Estimates, from a fitted model

For each compound: ML-estimated lattice constant a [ångströms]; ML-estimated compression modulus [GPa]; ML-estimated Vickers hardness H_V [GPa]; ML-estimated highest zone-centre phonon frequency [cm-1]; ML-estimated thermal conductivity λ [W/(m K)]
Ho8.4Al4.6Ru (space group P63/mmc) | 8.74, 66, 3.80, 270, 1.6
Mo3Os0.57Ru0.43 (space group Pm-3n) | 5.000, 290, 8.4, 290, 15
CdCuO3SSr2 (space group P4/nmm) | 3.967, 90, 3.88, 580, 2.1
ScAl0.3Ga0.7Ru (space group P63/mmc) | 6.237, 140, 7.5, 360, 14
Fe4Li3O12Sm (space group Im-3) | 7.18, 160, 9.3, 670, 4.5
Ti3P-type SiTa3 | 8.38, 220, 13.3, 400, 4.3
Ca3NaOsO6 (space group R-3c) | 8.92, 110, 7.4, 710, 2.8
CoCrNiO6Sb (space group R3) | 5.605, 190, 10.6, 720, 4.8
Ti2WZr2 (space group I4/mmm) | 3.409, 110, 3.32, 260, 16
Fe2Na2O12Se3 (space group P213) | 7.56, 51, 3.96, 920, 3.0
Ca0.19Sr0.81Co1.96As2 (space group I4/mmm) | 3.980, 65, 5.1, 280, 13
MgMnNiS12Ti4Zn (space group R-3) | 9.12, 80, 3.64, 410, 1.4
P2SSe4Sn2 (space group R-3m) | 7.10, 29, 0.89, 430, 0.8
Ag3S8 (space group R-3) | 9.83, 27, 1.19, 500, 0.77
As2CdCuGd (space group P-3m1) | 4.225, 66, 3.15, 220, 2.0
Ag3C2CoIO6 (space group Fd-3) | 11.38, 51, 2.20, 1500, 0.68
SmPd3Si (space group P4mm) | 5.092, 120, 4.87, 350, 12
Er2Nb3Si4 (space group P41212) | 7.97, 140, 10.8, 440, 10
Co2SbTe2 (space group P63/mmc) | 4.886, 68, 3.98, 270, 7.5
NiTe0.83Bi0.17 (space group P63/mmc) | 4.355, 64, 2.76, 240, 14
Ca4Al6TeO16 (space group I-43m) | 9.30, 90, 6.1, 910, 3.5
Al2Au2Sm (space group I4/mmm) | 4.345, 110, 4.14, 310, 28
Zr2VGe2 (space group P4/mbm) | 7.48, 140, 9.5, 320, 7.6
Ta0.81CoBi0.05Sb0.95 (space group F-43m) | 6.62, 150, 7.6, 280, 4.3
CeOSZn (space group P4/nmm) | 3.951, 80, 4.65, 470, 2.1
Al6Pt16Si7 (space group Fm-3m) | 7.92, 210, 6.9, 420, 9
V1.53Mn3.47SiGe2 (space group I4/mcm) | 6.177, 140, 8.4, 410, 3.7
Br6NaNb (space group Fm-3m) | 9.22, 12, 0.80, 260, 0.68
InMg2O6Sb (space group R3) | 5.181, 160, 8.9, 700, 8
Zr0.71Ti0.29GeO4 (space group I41/amd) | 6.278, 210, 11.7, 880, 6.1
fluorite-type ytterbium(II) fluoride | 5.511, 80, 4.02, 320, 2.8
Cu4GaGd (space group P6/mmm) | 5.750, 110, 3.93, 260, 12